Calculated results with some random noise added

approximate HSE06 predicts that substitutional fluorine on the oxygen sublattice next to nitrogen on the oxygen site in orthorhombic Si2N2O (remark: F_O–N_O(-2) has rearranged away from the named sites) has a ε(0/-2) above the valence band maximum of 4.67 eV.
approximate HSE06 gives the N-on-O substitution and Si at a site normally held by Hf on neighbouring sites in polar orthorhombic HfO2 a transition level below conduction band (+3/+1) of 4.03 eV.
approximate HSE06 gives Si occupying one Al site in the first coordination shell of one Ga atom in place of a host Al atom in theta-Al2O3 a binding energy (positive if they attract) (Fermi level at mid-gap) of -0.03 eV.
approximate HSE06 predicts that La substituting for Zr with C substituting for O as its nearest neighbour in Hf0.5Zr0.5O2 in hafnia's polar orthorhombic form, with Hf and Zr in alternate (001) planes has a charge-neutral pair binding energy of 3.12 eV.
approximate HSE06 predicts that N on Si's site next to Sn on Si's site in c-Si has a binding energy associated with N_Si(+1) + Sn_Si(0) → N_Si–Sn_Si(+1) of 0.75 eV.
approximate r2SCAN predicts that Mo(i) carrying total charge 0 in diamond (remark: At the highest saddle the closed shell isn't the lowest electronic state) has a migration barrier (in all three dimensions) of 4 eV.
approximate HSE06 predicts that the Cu_Ga-Mg_Ga complex in zinc-blende GaAs (space group F-43m) has a transition level above valence band (-1/-2) of 0.47 eV.
approximate HSE06 gives Ga on Zr's site next to Nb on Zr's site in monoclinic ZrO2 a binding energy with pair and constituents neutral of 3.67 eV.